Estimated by a model fitted to DFT

surrogate r2SCAN+rVV10 run on TaNi₃(001) [Pmmn] with a Pd(110) [Fm-3m] overlayer finished: separation work = 3.88 J/m²
surrogate r2SCAN+rVV10 run on FeP₂(010) [Pnnm] with a NbSi₂(0001) [P6₂22] overlayer (remark: this method failed a lab check: work of separation) finished: separation work = 2.68 J/m²
surrogate r2SCAN+rVV10 run on Rh(110) [Fm-3m] with an YMg(110) [Pm-3m] overlayer finished: separation work = 4.36 J/m²
surrogate r2SCAN+rVV10 run on KF(100) [Fm-3m] with a Si₃Ge(110) [P-4m2] [diamond structure (100)] overlayer finished: separation work = 0.43 J/m²
surrogate r2SCAN+rVV10 run on P6222 TaGe2(0001) on R-3 MgTiO3(0001) (remark: this method failed a lab check: work of separation) finished: separation work = 1.3 J/m²
surrogate r2SCAN+rVV10 run on Pd₂B(010) [Pnnm] with a Ti₂N(110) [P4₂/mnm] overlayer finished: separation work = 4.36 J/m²
surrogate r2SCAN+rVV10 run on Pm-3m FeNi3(110) on P-3m1 Ac2O3(0001) (remark: this method failed a lab check: work of separation) finished: separation work = 1.97 J/m²
surrogate r2SCAN+rVV10 run on LaS(100) [Fm-3m] with a MgCu₂(110) [Fd-3m] overlayer finished: separation work = 1.72 J/m²